Properties predicted by machine learning for real and hypothetical materials (not simulated directly)

* Ti₄W (No. 87): ML-r2SCAN meta-GGA hydrostatic bulk modulus 132 GPa
* Ba₂ZnBi₂ (No. 72): ML-r2SCAN meta-GGA hydrostatic bulk modulus 32 GPa
* Y5AuZn4 (P4/mmm): ML-r2SCAN meta-GGA hydrostatic bulk modulus 70 GPa
* Sc₂RuMg₃ (No. 194): ML-r2SCAN meta-GGA hydrostatic bulk modulus 66 GPa
* MnPd₄Al₅ (No. 123): ML-r2SCAN meta-GGA hydrostatic bulk modulus 145 GPa
* BaAgScSe2Te (Cmcm): ML-r2SCAN meta-GGA hydrostatic bulk modulus 44 GPa
* PdSi₂ (No. 64): ML-r2SCAN meta-GGA hydrostatic bulk modulus 142 GPa
* CaCo₄Sb₁₂ (No. 204): ML-r2SCAN meta-GGA hydrostatic bulk modulus 86 GPa
* YAuAl (C2/c): ML-r2SCAN meta-GGA hydrostatic bulk modulus 98 GPa
* ScBiRhAg (No. 216): ML-r2SCAN meta-GGA hydrostatic bulk modulus 111 GPa
* La₆VTe₂ (No. 189): ML-r2SCAN meta-GGA hydrostatic bulk modulus 42 GPa
* BaFeMg₃ (No. 107): ML-r2SCAN meta-GGA hydrostatic bulk modulus 30 GPa
* Fe₆PtP₄ (No. 187): ML-r2SCAN meta-GGA hydrostatic bulk modulus 135 GPa
* BaFe₃Si₂ (No. 194): ML-r2SCAN meta-GGA hydrostatic bulk modulus 83 GPa
* MgSrW2O8 (P1): ML-r2SCAN+U hydrostatic bulk modulus 69 GPa
* SrCa₃Mg₄Zn₂Ru (No. 107): ML-r2SCAN meta-GGA hydrostatic bulk modulus 35 GPa
* Sc2Co2Si3 (Cmce): ML-r2SCAN meta-GGA hydrostatic bulk modulus 150 GPa
* Li2MoO4 (Pnma): ML-r2SCAN meta-GGA hydrostatic bulk modulus 44 GPa
* LiSb (No. 14): ML-r2SCAN+rVV10 hydrostatic bulk modulus 31 GPa
* YbV₃In₁₁Co (No. 139): ML-r2SCAN meta-GGA hydrostatic bulk modulus 68 GPa
* Ni3Ru2Zn (P4/mmm): ML-r2SCAN meta-GGA hydrostatic bulk modulus 230 GPa
* ZrTaAg₆ (No. 123): ML-r2SCAN meta-GGA hydrostatic bulk modulus 121 GPa
* Zr3IrNi2Mg3 (P-62m): ML-r2SCAN meta-GGA hydrostatic bulk modulus 113 GPa
* ZrAlZn (No. 107): ML-r2SCAN meta-GGA hydrostatic bulk modulus 112 GPa
* HfSi₃ (No. 221): ML-r2SCAN+rVV10 hydrostatic bulk modulus 131 GPa
* C₃H₁₀CdF₂O₂S (No. 33): ML-r2SCAN+rVV10 hydrostatic bulk modulus 18 GPa
* Ca4Pd4O11 (Pm): ML-r2SCAN meta-GGA hydrostatic bulk modulus 147 GPa
* CaVF₅ (No. 14): ML-r2SCAN+U hydrostatic bulk modulus 58 GPa
* Na₂CoTe₂ (No. 72): ML-r2SCAN meta-GGA hydrostatic bulk modulus 25 GPa
* VZnGa₂Fe₂Bi₄ (No. 123): ML-r2SCAN meta-GGA hydrostatic bulk modulus 52 GPa
* La₂AgZn₄Ge₃ (No. 115): ML-r2SCAN meta-GGA hydrostatic bulk modulus 82 GPa
* Bi₃VO₇ (No. 2): ML-r2SCAN meta-GGA hydrostatic bulk modulus 39 GPa